Approximate values from a learned model for known or invented materials.

We ran ML-r²SCAN+rVV10 with HSE06 band edges on the Zr<sub>9</sub>S<sub>2</sub>(001)/TlAlF<sub>4</sub>(001) contact (remark: this method failed a lab check) and found that its Φ<sub>Bn</sub> is 1.09 eV.

We ran ML-r²SCAN+rVV10 with HSE06 band edges on the PtCoO<sub>2</sub>(01-12)/RuP<sub>2</sub>(101) contact (remark: this method failed a lab check) and found that its Φ<sub>Bn</sub> is 0.45 eV.

We ran ML-r²SCAN+rVV10 with HSE06 band edges on the BaMoO<sub>3</sub>(110)/4H SiC(10-10) contact (remark: this method failed a lab check) and found that its Φ<sub>Bn</sub> is 1.86 eV.

We ran ML-r²SCAN+rVV10 with HSE06 band edges on the V<sub>3</sub>Sb(111)/monoclinic HfO<sub>2</sub>(11-1) contact (remark: this method failed a lab check) and found that its Φ<sub>Bn</sub> is 1.41 eV.

We ran ML-r²SCAN+rVV10 with HSE06 band edges on the β-W(111)/Ag<sub>2</sub>SO<sub>4</sub>(011) contact (remark: this method failed a lab check) and found that its Φ<sub>Bn</sub> is 0.86 eV.

When Fm-3m NiSi2(111) on F-43m GaAs(110) is calculated with ML-r²SCAN+rVV10 with HSE06 band edges (remark: this method failed a lab check), the Φ<sub>Bn</sub> is 0.72 eV.

When P-3m1 Sc2C(0001) on R-3c TeO3(12-32) is calculated with ML-r²SCAN+rVV10 with HSE06 band edges (remark: this method failed a lab check), the Φ<sub>Bn</sub> is -0.17 eV.

When the Nb<sub>2</sub>Se<sub>3</sub>(10-1)/RbTmO<sub>2</sub>(0001) contact is calculated with ML-r²SCAN+rVV10 with HSE06 band edges (remark: this method failed a lab check; 4f levels left out), the Φ<sub>Bn</sub> is 4.35 eV.

We ran ML-r²SCAN+rVV10 with HSE06 band edges on the Au(111)/BaO(100) contact (remark: this method failed a lab check) and found that its Φ<sub>Bn</sub> is 2.29 eV.

When Fm-3m ZrC(100) on I-42d CuGaTe2(110) is calculated with ML-r²SCAN+rVV10 with HSE06 band edges (remark: this method failed a lab check), the Φ<sub>Bn</sub> is 0.89 eV.

When the Ti<sub>2</sub>N(210)/CuBS<sub>2</sub>(101) contact is calculated with ML-r²SCAN+rVV10 with HSE06 band edges (remark: this method failed a lab check), the Φ<sub>Bn</sub> is 1.33 eV.

We ran ML-r²SCAN+rVV10 with HSE06 band edges on the Sc<sub>5</sub>Si<sub>3</sub>(10-10)/YPtSb(110) contact (remark: this method failed a lab check) and found that its Φ<sub>Bn</sub> is 0.71 eV.

When Pm-3m NiAl(110) on Fm-3m LiF(100) is calculated with ML-r²SCAN+rVV10 with HSE06 band edges (remark: this method failed a lab check), the Φ<sub>Bn</sub> is 5.40 eV.

When Im-3m Mo(100) on Pa-3 PtAs2(110) is calculated with ML-r²SCAN+rVV10 with HSE06 band edges (remark: this method failed a lab check), the Φ<sub>Bn</sub> is 0.38 eV.

We ran ML-r²SCAN+rVV10 with HSE06 band edges on the Ir<sub>2</sub>P(111)/Bi<sub>2</sub>GeTe<sub>4</sub>(0001) contact (remark: this method failed a lab check) and found that its Φ<sub>Bn</sub> is -0.24 eV.

We ran ML-r²SCAN+rVV10 with HSE06 band edges on P63/mmc C(0001) on I-42d CuPN2(100) (remark: this method failed a lab check) and found that its Φ<sub>Bn</sub> is 1.92 eV.

We ran ML-r²SCAN+rVV10 with HSE06 band edges on the TiAl(101)/Bi<sub>12</sub>SiO<sub>20</sub>(110) contact (remark: this method failed a lab check) and found that its Φ<sub>Bn</sub> is 1.15 eV.

We ran ML-r²SCAN+rVV10 with HSE06 band edges on the Ti<sub>3</sub>Al(0001)/ScAlCO(01-12) contact (remark: this method failed a lab check) and found that its Φ<sub>Bn</sub> is 0.43 eV.

We ran ML-r²SCAN+rVV10 with HSE06 band edges on the WP<sub>2</sub>(010)/LiOH(001) contact (remark: this method failed a lab check) and found that its Φ<sub>Bn</sub> is 4.45 eV.

When the Zr<sub>2</sub>Ni(110)/SnO<sub>2</sub>(100) contact, coincidence cell 3 is calculated with ML-r²SCAN+rVV10 with HSE06 band edges (remark: this method failed a lab check), the Φ<sub>Bn</sub> is -0.66 eV.

We ran ML-r²SCAN+rVV10 with HSE06 band edges on the Ti(10-11)/CaWO<sub>4</sub>(112) contact (remark: this method failed a lab check) and found that its Φ<sub>Bn</sub> is 0.69 eV.

When the fcc Co(100)/AlN(10-10) contact is calculated with ML-r²SCAN+rVV10 with HSE06 band edges (remark: this method failed a lab check), the Φ<sub>Bn</sub> is 3.01 eV.

When Fm-3m LaTe(100) on P21/m HfS3(001) is calculated with ML-r²SCAN+rVV10 with HSE06 band edges (remark: this method failed a lab check), the Φ<sub>Bn</sub> is 0.20 eV.

We ran ML-r²SCAN+rVV10 with HSE06 band edges on the YB<sub>4</sub>(001)/Cs<sub>2</sub>ZrCl<sub>6</sub>(100) contact (remark: this method failed a lab check) and found that its Φ<sub>Bn</sub> is 0.76 eV.